Properties predicted by machine learning for known or invented materials (not calculations).

When glassy Al₀.₄₁Hf₀.₃₉Y₀.₂Ox is calculated with ML-r2SCAN+rVV10 (remark: a learned potential made the glass), the E_form is -3.58 eV/atom.
When BiBOSe₂ (space group R3m, no. 160) is calculated with ML-r2SCAN+rVV10, the ΔHf is -0.99 eV/atom.
When Fr2TlYF6 (space group Fm-3m) is calculated with ML-DFT (r2SCAN), the electron effective mass is 0.77 m0.
We ran ML-r2SCAN with HSE06's shift on glassy Si-Ca-O-N (cation ratio Si:Ca = 91:9, N/(N+O) = 0.5) (remark: a learned potential made the glass; this method failed a lab check) and found that its predicted optical band gap Eg from the Tauc plot is 5.11 eV.
When Fe₈C (space group I4/mmm, no. 139) is calculated with ML-DFT (r2SCAN) (remark: without LO-TO splitting), the highest Γ-point phonon frequency is 640 1/cm.
We ran ML-DFT (r2SCAN) on AcMnGa3 (space group Pm-3m) and found that its predicted bandgap is 0.00 eV.
We ran ML-HSEsol on SrHf₂ZnS₆ (space group Pmn2₁, no. 31) and found that its electronic dielectric constant is 6.53.
We ran ML-DFT (r2SCAN) on the (11-26) Ca₂Pt₃Cu surface (space group R-3m, no. 166) and found that its E_vac − EF is 3.50 eV.
When amorphous SiO₂/HfO₂ with a dipole layer of In oxide (10.9×10¹⁴ cations/cm²) is calculated with ML-DFT (r2SCAN) (remark: a learned potential made the glass; this method failed a lab check; the HfO2 is largely crystalline), the threshold voltage shift ΔVth is -0.168 V.
We ran ML-r2SCAN+rVV10 with HSE06 band edges on body-centered tetragonal In(101) deposited on TiSi2-type RuAl₂(001) (remark: this method failed a lab check) and found that its barrier height ΦBn is 0.70 eV.
When glassy Ge–Sb–S (28 at.% Ge, 34 at.% Sb and 38 at.% S) is calculated with ML-r2SCAN+D3 (remark: a learned potential made the glass), the E_form is -0.08 eV/atom.
We ran ML-r2SCAN+U and HSE06 on CaLa₂VO₆ (space group R-3, no. 148) and found that its static dielectric constant κ is 40.7.